These calculated values have been blurred a little, so none is exact

monoclinic HfO2 (space group P21/c), interstitial O next to interstitial O / approximate HSE06 (remark: O_i–O_i(-4) may not be converged) / (2-/4-) CTL below the CBM: 3.06 eV